Rough figures, taken from calculations and perturbed at random.

The ΔE_v (hole barrier) obtained with approximate r²SCAN with hybrid band edges for an amorphous Al0.9Sm0.1O1.5 gate dielectric on GaN (remark: a learned potential made the glass; 4f levels left out) is about 1.68 eV.
The short answer is that the approximate r²SCAN+rVV10 with HSE06 band edges ΔE_v (bottom layer relative to the top layer) for Mo0.25W0.75Se2/WSSe bilayer (remark: this method failed a lab check: barrier for holes) is 0.82 eV.
Approximate r²SCAN (−/3−) CTL above the VBM for a substitutional scandium impurity at the hafnium site complexed with a substitutional magnesium impurity at the hafnium site in orthorhombic HfO2 (hafnium oxide) (Pca2_1, orthorhombic): about 0.94 eV.
Method: approximate r²SCAN+rVV10; property: ideal work of separation; structure: Fm-3m MgO(100) on F-43m CdTe(100); value: about 0.56 J/m².
